Estimates, from a fitted model

Table. ML-estimated bulk modulus [GPa].
HgTe6Os2 is 55
PtNdAs is 114
HgHo₆Te₂ is 60
H2ZrS3 (C2/m) is 18.6
Nb0.5Co0.5B2 is 255
Sr₀.₇Ba₀.₃Te is 35.0
Ti₀.₇₉V₀.₂₁ is 106
Cs3Sr4Co3Pd2F24 is 49.4
CsCl₃ (No. 62) is 8.9
Ga₂Cr₈Li₆GeO₂₀ is 159
CaKAsO₄ is 57
Zr₂.₈₆N₂.₂₈O₁.₇₂ (No. 220) is 213
BiTi (No. 194) is 70
RhFeCrAl is 186
Pd₈AgFe₄ is 171
GdNi₂.₉₈Pt₀.₀₂B₀.₃₅ is 137
Mg₂K₂Se₃O₁₂ is 41.6
GdAgAs₁.₄Sb₀.₆ is 75
W₀.₁Mo₀.₉ is 273
TlInS₃ is 31.1
CaYbSi4N7 is 181
Ir₀.₈₈Ru₀.₁₂ is 337
Ti₃Si₀.₃Ge₀.₇C₂ is 178
PbH₄SO₆ (No. 15) is 35.7
CoF (cobalt(I) fluoride) is 105
B₀.₃₉C₀.₆₁N₀.₆₇ is 28.0
Sn₀.₈Co₆.₁₉₃₆Cu₀.₁₂₆₄Mo₀.₈₈ is 189
Os0.9Nb0.1O2 is 282
V₂Al₂₀.₁₅Au₀.₀₅ is 89
NdSb₇Pt₂ is 92
In₂Li is 39.8